According to ML-r2SCAN, quasi-harmonic to first order, rhombohedral AlNb3O6 (R-3, No. 148) has a r²SCAN orientation-averaged coefficient of linear thermal expansion at room temperature of 4.7 ppm/°C. At the ML-r2SCAN, quasi-harmonic to first order level, KSrTiTaO6 (Cm) shows a r²SCAN orientation-averaged coefficient of linear thermal expansion at room temperature of 10.0 ppm/°C. According to ML-r2SCAN+U, Mg2VO4 (I41/amd) has an average linear thermal expansivity at room temperature of 6.8 ppm/°C. According to ML-r2SCAN, quasi-harmonic to first order, tetragonal TbFe8Al4 (I4/mmm, No. 139) has a r²SCAN orientation-averaged coefficient of linear thermal expansion at room temperature of 11.4 ppm/°C.